Calculated results with some random noise added

CuAu-I ordered InGaAs2 (space group P-4m2), Si on Ga's site next to Si on In's site, an ordered alloy; approximate hybrid DFT (HSE06) (remark: Si_Ga–Si_In(+2) can rearrange into a lower defect); pairing energy (isolated defects minus complex) for E$_F$ at the VBM: -0.13 eV
monoclinic HfO$_2$, fluorine-titanium pair (FO–TiHf); approximate hybrid DFT (HSE06); pairing energy (isolated defects minus complex) for (F$_{O}$-Ti$_{Hf}$)$^{×}$ from F$_{O}^{•}$ + Ti$_{Hf}$′: 0.54 eV
tetragonal ZrSiO$_4$ (space group I4$_1$/amd, No. 141), interstitial hafnium (Hf$_{i}$) diffusion, zircon-type, q = +2; approximate hybrid DFT (HSE06) (remark: In r2SCAN a form with the displaced host atom further from the guest, or the host further rearranged, lies up to 0.1 eV below the lowest compact form); migration barrier along [0 0 1]: 0.23 eV
cubic BAs, carbon-vacancy pair (CAs–VB); approximate hybrid DFT (HSE06); pairing energy (isolated defects minus complex) for (C$_{As}$-V$_{B}$)′ from C$_{As}$′ + V$_{B}^{×}$: 0.36 eV
hexagonal AlN (space group P6$_3$mc, No. 186), interstitial ruthenium (Ru$_{i}$) diffusion, wurtzite, q = +1, unpaired electrons: 1; approximate DFT (r2SCAN) (remark: r2SCAN's barrier changed by +0.38 eV from the smaller supercell to the larger, so it may not be converged in the cell's size; The lowest form's or the saddle's largest moves, in the smaller cell and then in HSE06, add up to over 0.8 Å, so HSE06's value is less sure); E$_{mig}$ within the (0 0 1) plane: 1.63 eV
molybdenite (MoS$_2$) (space group P6$_3$/mmc, No. 194), oxygen-phosphorus pair (OS–PS); approximate hybrid DFT (HSE06); pairing energy (isolated defects minus complex) for E$_F$ at the VBM: 0.09 eV
monoclinic ZrO$_2$, hafnium-tantalum pair (HfZr–TaZr); approximate hybrid DFT (HSE06); pairing energy (isolated defects minus complex) for neutral pair from neutral constituents: 0.36 eV
bixbyite In$_2$O$_3$ (space group Ia$\bar{3}$, No. 206), magnesium-magnesium pair (MgIn–MgIn); approximate hybrid DFT (HSE06); E(0/-2) - E$_{VBM}$: 0.87 eV
BeO (space group P63mc), He migration by the interstitial mechanism, wurtzite, charge 0; approximate DFT (r2SCAN); migration barrier along [0 0 1]: 1.94 eV
4H-SiC (space group P63mc), F on C's site next to N on C's site; approximate hybrid DFT (HSE06); pairing energy (isolated defects minus complex) for (F$_{C}$-N$_{C}$)$^{••}$ from F$_{C}^{•}$ + N$_{C}^{•}$: -0.68 eV
tetragonal SnO (space group P4/nmm, No. 129), oxygen-vacancy-assisted migration of oxygen-site nitrogen, tetragonal, q = -1; approximate DFT (r2SCAN) (remark: In r2SCAN, at the highest saddle, a mostly filled level lies 0.15 eV above the host's conduction edge, so with that method's gap the defect may not hold this charge there); E$_{mig}$ within the (0 0 1) plane: 1.65 eV
cubic C (space group Fd$\bar{3}$m, No. 227), tin-hydrogen pair (Sn$_{C}$–H$_{i}$); approximate hybrid DFT (HSE06); pairing energy (isolated defects minus complex) for (Sn$_{C}$-H$_{i}$)′ from Sn$_{C}^{×}$ + H$_{i}$′: -0.23 eV
sinoite (Si$_2$N$_2$O), aluminum-hydrogen pair (Al$_{Si}$–H$_{i}$); approximate hybrid DFT (HSE06); pairing energy (isolated defects minus complex) for (Al$_{Si}$-H$_{i}$)$^{×}$ from Al$_{Si}$′ + H$_{i}^{•}$: 1.23 eV
rutile SnO$_2$ (space group P4$_2$/mnm, No. 136), gallium-tantalum pair (GaSn–TaSn); approximate hybrid DFT (HSE06); pairing energy (isolated defects minus complex) for (Ga$_{Sn}$-Ta$_{Sn}$)$^{•}$ from Ga$_{Sn}^{×}$ + Ta$_{Sn}^{•}$: 0.22 eV
diamond cubic Si, selenium-hydrogen pair (Se$_{Si}$–H$_{i}$); approximate hybrid DFT (HSE06); E(+1/0) - E$_{VBM}$: 1.07 eV
zinc-blende GaP, nitrogen-sulfur pair (NP–SP); approximate hybrid DFT (HSE06) (remark: the host may rearrange around N_P–S_P(-1)); E$_{CBM}$ - E(+1/-1): 0.32 eV
wurtzite GaN, lithium-lithium pair (LiGa–LiGa); approximate hybrid DFT (HSE06) (remark: the host may rearrange around Li_Ga–Li_Ga(0); the host may rearrange around Li_Ga–Li_Ga(-1)); E$_{CBM}$ - E(0/-1): 1.27 eV
HfZrO4 (space group Pc), W on Hf's site next to Y on Hf's site, an ordered alloy; approximate hybrid DFT (HSE06); pairing energy (isolated defects minus complex) for (W$_{Hf}$-Y$_{Hf}$)$^{•}$ from W$_{Hf}^{••}$ + Y$_{Hf}$′: 0.3 eV
rhombohedral perovskite AlLaO$_3$, calcium-strontium pair (CaLa–SrLa); approximate hybrid DFT (HSE06); E$_{CBM}$ - E(0/-1): 5.2 eV
rhombohedral TaLiO$_3$ (space group R3c, No. 161), interstitial gold (Au$_{i}$) diffusion, rhombohedral, q = +3; approximate hybrid DFT (HSE06); ΔE$_m$ for 3D migration: 1.99 eV
cubic Y$_2$O$_3$ (space group Ia$\bar{3}$, No. 206), interstitial argon (Ar$_{i}$) diffusion, bixbyite, q = 0; approximate DFT (r2SCAN); ΔE$_m$ for 3D migration: 1.53 eV
cubic SiGe (space group F$\bar{4}$3m, No. 216), interstitial bromine (Br$_{i}$) diffusion, ordered zinc-blende, q = +1; approximate hybrid DFT (HSE06) (remark: At the highest saddle the closed shell isn't the lowest electronic state); ΔE$_m$ for 3D migration: 2.47 eV
hexagonal BN, aluminum-silicon pair (AlB–SiB); approximate hybrid DFT (HSE06); pairing energy (isolated defects minus complex) for E$_F$ at the VBM: 0.41 eV
hexagonal ZnO (space group P6$_3$mc, No. 186), interstitial helium (He$_{i}$) diffusion, wurtzite, q = 0; approximate DFT (r2SCAN); migration barrier along [0 0 1]: 0.58 eV
monoclinic ZnGaInO$_4$ (space group P2/m, No. 10), aluminum-fluorine pair (AlGa–FO), ordered mixed crystal; approximate hybrid DFT (HSE06); pairing energy (isolated defects minus complex) for neutral pair from neutral constituents: -0.12 eV
alpha-quartz SiO$_2$ (space group P3$_2$21, No. 154), carbon-potassium pair (C$_{O}$–K$_{i}$); approximate hybrid DFT (HSE06) (remark: C_O–K_i(+3) may not be converged; the host may rearrange around C_O–K_i(+3)); pairing energy (isolated defects minus complex) for (C$_{O}$-K$_{i}$)$^{•••}$ from C$_{O}^{••}$ + K$_{i}^{•}$: -0.69 eV
β-Si$_3$N$_4$ (space group P6$_3$/m, No. 176), carbon-vacancy pair (CN–VN); approximate hybrid DFT (HSE06); E(+2/0) - E$_{VBM}$: 1.35 eV
theta-Al$_2$O$_3$, nitrogen-silicon pair (NO–SiAl); approximate hybrid DFT (HSE06); pairing energy (isolated defects minus complex) for neutral pair from neutral constituents: 4.53 eV
diamond-cubic Ge (space group Fd-3m), Sn on Ge's site next to a vacancy of Ge; approximate hybrid DFT (HSE06); E(-1/-2) - E$_{VBM}$: -0.37 eV
trigonal GeO$_2$ (space group P3$_1$21, No. 152), interstitial arsenic (As$_{i}$) diffusion, α-quartz, q = +3; approximate hybrid DFT (HSE06); migration barrier along [0 1 0]: 1.13 eV
cubic MgO (space group Fm$\bar{3}$m, No. 225), lithium-lithium pair (LiMg–LiMg); approximate hybrid DFT (HSE06); E$_{CBM}$ - E(0/-1): 6.44 eV
beta-Ga2O3 (space group C2/m), Mg on Ga's site next to S on O's site; approximate hybrid DFT (HSE06) (remark: Mg_Ga–S_O(+5) has rearranged away from the named sites; Mg_Ga–S_O(+5) may not be converged); E(+5/+3) - E$_{VBM}$: 0.82 eV